Properties predicted by machine learning (not first-principles results)

Q: What does ML-r2SCAN give for Y6IrSn2 (P-62m)?
A: The shear modulus is 32.7 GPa.

Task: estimate the ML-r2SCAN with HSE06's shift result for amorphous 52.7Al2O3·33.6TiO2·13.7HfO2 (remark: a learned potential made the glass; this method failed a lab check).
Answer: predicted Tauc bandgap Eg 4.38 eV

Task: estimate the ML-r2SCAN result for Ag2V2O7 (C2/c).
Answer: isotropic average of the lattice thermal conductivity tensor at 300 K without isotopic disorder (phonon Boltzmann equation, r2SCAN meta-GGA) 1.59 W/(m·K)

Task: estimate the ML-r2SCAN with HSE06's shift result for amorphous Al65Ta35 oxide (remark: a learned potential made the glass; this method failed a lab check).
Answer: predicted Tauc bandgap Eg 4.97 eV